Estimates, from a fitted model

For each compound: ML-estimated band gap [eV]; ML-estimated rigidity modulus [GPa]; ML-estimated ΔH_f [eV per atom]; ML-estimated bulk modulus [GPa]
Ag5TbTe4: 0.58, 16.2, -0.50, 48
Br6Ge4Se: 2.49, 9.2, -0.53, 18
Cd0.5Hg0.5Te: 0.38, 14.3, -0.32, 39
Ti0.91Ge0.09O2: 3.24, 82, -3.15, 200
Fe0.46Ga1.54Se3: 1.97, 22.6, -0.69, 45
Br15K2PdSm3: 1.88, 6.9, -1.74, 15
Li3As0.9P0.1O4: 6.09, 38.8, -2.25, 63
B2S5Zn2 (space group R3m): 3.65, 26.9, -0.70, 53
TlSbP0.8B1.2S6 (space group P21): 2.43, 10.8, -0.42, 19
K0.4Rb0.6ZnP3O9: 6.83, 24.6, -2.42, 39
GeS1.9Se0.1 (space group P-3m1): 3.09, 13.6, -0.43, 19
Br24Cs8Rb3Sb3Ti: 1.86, 6.2, -1.53, 12
As0.99GaBi0.01: 1.29, 45.8, -0.40, 74
NH7CoC4O5: 3.40, 11.6, -0.63, 22
BaLi0.4Na0.6SbS3: 2.22, 17.4, -1.32, 30
Ca6Cs2Ge3S13: 3.25, 19.2, -1.65, 34